Estimates, from a fitted model

Columns: ML-estimated band gap [electronvolts]; ML-estimated thermal conductivity k [W/(m K)]; ML-estimated volume per atom V₀ [Å³]
PrGd3O6 5.06, 2.15, 15.3
Pnma EuInTe2O9 3.00, 3.26, 13.2
BeSc2GeO4 2.57, 9.0, 11.9
TlNdTe2 0.96, 0.96, 35
Zn0.99Mn0.01S 3.67, 15.6, 19.9
La0.16Ga0.84N 3.13, 7.1, 12.7
Ag2SrSnS4 1.59, 0.63, 24
K4Mo3PbS13Sr 1.81, 0.87, 27
InP0.9995O0.0005 1.36, 58, 25
BaFe0.13Sn0.87O3 2.81, 4.76, 13.9
Y2Cd2Se5 2.05, 1.45, 27
F-43m Zn0.4Be0.6Se 3.83, 10.3, 19.1
Pnma Sb3Li2Ge2O16 3.97, 5.5, 12.1
CsPrZnSe3 2.52, 0.79, 31
R-3c K4PbI6 3.22, 0.410, 43
CsTl0.9Cl2.95N0.05 2.43, 0.423, 34
BaLa1.88Dy0.12Te4 1.36, 0.78, 36
ZnCd2HgSe4 1.15, 1.18, 27
NaMgP 1.88, 4.54, 21
Sr0.95Zn0.05S 4.13, 4.94, 27
PbTe0.47Se0.53 0.25, 1.39, 31
Pnma Ba0.9Sr0.1BrF 6.83, 1.13, 25
AlAs0.24Sb0.76 1.58, 17.6, 27
NaAsOsSe4 1.05, 1.09, 24